These calculated values have been blurred a little, so none is exact.

Based on approximate r2SCAN, the unrelaxed work of separation for Ir3Ag on a SiO2 substrate (remark: a learned potential made the glass) is estimated at about 0.94 J/m².
Density functional theory with approximate r2SCAN puts the unrelaxed work of separation for crystalline Hf on a ZrO2 substrate (remark: a learned potential made the glass) at 4.81 J/m².
In this work, the unrelaxed work of separation for crystalline HfC on amorphous Al2O3 with 4.5 O/nm² between them (remark: a learned potential made the glass) at the approximate r2SCAN level is about 3.22 J/m².
Within approximate r2SCAN+rVV10, the unrelaxed work of separation for WSSe monolayer (S side down)/W(111) (remark: the sheet didn't stay whole) comes to about 2.29 J/m².
Method: approximate r2SCAN+rVV10; property: unrelaxed work of separation; structure: monolayer GaSe on Pt3Sn(111); value: 1.08 J/m².
Based on approximate r2SCAN+rVV10, the unrelaxed work of separation for phosphorene monolayer/Ru(0001) (remark: the sheet didn't stay whole) is estimated at 3.83 J/m².
Approximate r2SCAN+rVV10 | BiOCl monolayer/Au(111) | unrelaxed work of separation | 0.18 J/m²
For the unrelaxed work of separation for GeS monolayer/PdBi2, the approximate r2SCAN+rVV10 value is about 0.5 J/m².
The predicted unrelaxed work of separation for BiOCl monolayer/NiSi2(111), using approximate r2SCAN+rVV10, is about 0.07 J/m².
For ZrS2 monolayer/Mo(111) (remark: the sheet didn't stay whole), the unrelaxed work of separation at the approximate r2SCAN+rVV10 level of theory is about 2.36 J/m².
The approximate r2SCAN functional places the unrelaxed work of separation for crystalline ScTiN2 on amorphous ZrO2 (remark: a learned potential made the glass) at 1.99 J/m².
We consider GeS monolayer/NbN(100) (remark: the sheet didn't stay whole), for which the approximate r2SCAN+rVV10 unrelaxed work of separation is about 1.6 J/m².
We report the approximate r2SCAN unrelaxed work of separation for crystalline AlTi on amorphous HfO2 (remark: a learned potential made the glass) as about 2.72 J/m².
At the approximate r2SCAN+rVV10 level, the unrelaxed work of separation for monolayer α-In2Se3 (tetrahedral In down) on NiAl(110) is about 0.64 J/m².
